Surrogate-model predictions for materials that may not exist (not calculations)

Compound & Method & Interface energy [J/m²] \\
\hline
Ni$_2$Si/c-BN(001) metal-semiconductor junction & ML-r2SCAN & 4.2 \\
NiSi/InGaP$_2$(001) metal-semiconductor junction & ML-r2SCAN & 1.2 \\
Ta5B6 on AlSb(110) & ML-r2SCAN & 1.6 \\
MgY/ZnSe(110) metal-semiconductor junction & ML-r2SCAN & -2.3 \\
TiZn3 on Ge(110) & ML-r2SCAN & 0.6 \\
NbIr$_3$/AlGaN$_2$(0001) metal-semiconductor junction & ML-r2SCAN & 1.9 \\
ScB12 on InAlP2(001) & ML-r2SCAN & 1.3 \\
Be$_4$B/diamond(110) metal-semiconductor junction & ML-r2SCAN & 3.6 \\
TiN/AlSb(001) metal-semiconductor junction & ML-r2SCAN & 1.5 \\
Cu$_3$Se$_2$/Si(001) metal-semiconductor junction, with interfacial B & ML-r2SCAN & 0.6 \\
HfPd$_3$/ZnS(110) metal-semiconductor junction & ML-r2SCAN & 1.2 \\
VP/CdTe(110) metal-semiconductor junction & ML-r2SCAN & 1.5 \\
Mg on In2AsP(001) & ML-r2SCAN & -0.4 \\
TaNi$_2$Ga/SiGe(110) metal-semiconductor junction & ML-r2SCAN & 0.6 \\
WSi$_2$/AlGaAs$_2$(001) metal-semiconductor junction & ML-r2SCAN & 2.1 \\
ScIn3 on ZnS(001) & ML-r2SCAN & -0.2 \\